Rough figures, taken from calculations and perturbed at random

With approximate HSE06, we obtain for fluorine in place of one oxygen atom next to a vacancy on the oxygen site in monoclinic HfO2 an association energy for F_O(+1) + v_O(-1) → F_O–v_O(0) of 0.1 eV.

Calculations on a Ge_Al substitution next to Si replacing an Al atom in wurtzite AlN with approximate HSE06 yield a binding energy of the +2 complex of -0.59 eV.

With approximate HSE06, we obtain for the Si vacancy beside a B_Si substitution in 4H-SiC (remark: B_Si–v_Si(0) can rearrange into a lower defect; B_Si–v_Si can rearrange into a lower defect) a thermodynamic charge transition level (0/-1) from the valence band of 1.15 eV.

Calculations on the Ge_Al-La_Al pair in α-Al2O3 [R-3c] with approximate HSE06 yield a binding energy (attraction positive) for Ge_Al(+1) + La_Al(0) → Ge_Al–La_Al(+1) of 0.41 eV.

With approximate HSE06, we obtain for P on interstitial sites [-1] in GaN (wurtzite) (remark: In r2SCAN a form with the displaced host atom further from the guest, or the host further rearranged, lies up to 0.5 eV below the lowest compact form) a long-range migration barrier (within the (0 0 1) plane) of 1.53 eV.

With approximate HSE06, we obtain for the O_i defect and Al at a site normally held by Si on neighbouring sites in β-Si3N4 (remark: the host may rearrange around Al_Si–O_i(-3); the host may rearrange around O_i(-2)) a binding energy of the pair in charge state -3 of -0.54 eV.

With approximate HSE06, we obtain for Al substituting for Hf with Al at a site normally held by Hf as its nearest neighbour in Hf0.5Zr0.5O2 in hafnia's polar orthorhombic form, with Hf and Zr in alternate (001) planes a binding energy evaluated at mid-gap of -0.3 eV.

With approximate HSE06, we obtain for the Ca-on-Zr substitution in the first coordination shell of Nb at a site normally held by Zr in monoclinic ZrO2 (remark: the host may rearrange around Ca_Zr(0)) a binding energy in the neutral charge state of 2.96 eV.

Calculations on diffusing Al interstitials with charge +1 in quartz-type GeO2 with approximate r2SCAN yield a diffusion barrier (in all three dimensions) of 2.42 eV.

With approximate r2SCAN, we obtain for Al migration by the vacancy mechanism in Si [Fd-3m] (diamond-cubic, on Si's site, paired with a vacancy of Si, charge 0, unpaired electrons: 1) a long-range migration barrier (in all three dimensions) of 1.39 eV.

Calculations on Si on In's site next to a vacancy of In in zinc-blende InP [F-43m] with approximate HSE06 (remark: Si_In–v_In can rearrange into a lower defect; v_In(0) can rearrange into a lower defect; the host may rearrange around v_In(0); v_In can rearrange into a lower defect) yield a binding energy (positive if they attract) (between neutral defects) of 0.97 eV.

With approximate HSE06, we obtain for a complex of a C_O substitution and a F_i interstitial in α-quartz SiO2 (remark: C_O–F_i can rearrange into a lower defect) an energy of the +1/0 transition above the valence band top of 2.22 eV.

With approximate HSE06, we obtain for Y on Sn's site next to a vacancy of O in α-SnO [P4/nmm] (remark: Y_Sn–v_O(+3) has rearranged away from the named sites; Y_Sn–v_O(+1) has rearranged away from the named sites) a position of the +3/+1 level above the VBM of 0.3 eV.

With approximate HSE06, we obtain for a vacancy on the La site beside Ca replacing a La atom in rhombohedral LaAlO3 (remark: the host may rearrange around Ca_La–v_La(+1); a lower state of Ca_La–v_La(+1) may be missing; the host may rearrange around Ca_La–v_La(0)) a position of the +1/0 level above the VBM of 0.69 eV.

Calculations on H at an interstitial site as a nearest neighbour of B at a site normally held by C in diamond with approximate HSE06 yield a location of ε(0/-1) above the valence band edge of 4.4 eV.

With approximate HSE06, we obtain for the Zn_Ga substitutional defect paired with Li at a site normally held by Ga at nearest-neighbour distance in beta-Ga2O3 [C2/m] a ε(-2/-3) measured down from the conduction band edge of 2.12 eV.